Surrogate-model predictions

{"compound": "α-Al2O3", "space_group": "R-3c", "system": "interstitial Cu next to interstitial F", "method": "ML-HSE06", "pairing energy (neutral defects, energy cost of separating the pair) [eV]": 6.66}
{"compound": "monoclinic HZO", "space_group": "Pc", "system": "Sr_Zr-Be_Zr pair, an ordered alloy", "method": "ML-estimated HSE06", "pairing energy (Be_Zr⁻² + Sr_Zr⁻² → (Be_Zr-Sr_Zr)⁻⁴, energy cost of separating the pair) [eV]": -0.03}
{"compound": "monoclinic hafnia", "system": "Beᵢ-Sr_Hf pair", "method": "ML-predicted HSE06", "pairing energy (Sr_Hf⁻² + Beᵢ⁰ → (Sr_Hf-Beᵢ)⁻², energy cost of separating the pair) [eV]": 0.36}
{"compound": "alpha-quartz SiO2", "space_group": "P3221", "system": "Nb on Si's site next to a vacancy of Si", "method": "ML-predicted HSE06", "pairing energy (Nb_Si⁺¹ + V_Si⁻² → (Nb_Si-V_Si)⁻¹, energy cost of separating the pair) [eV]": 4.74}
{"compound": "4H-silicon carbide", "system": "V_Si-Si_C pair", "method": "estimated HSE06", "pairing energy (Si_C⁺¹ + V_Si⁰ + 2 h⁺ → (Si_C-V_Si)⁺³, energy cost of separating the pair) [eV]": 3.55}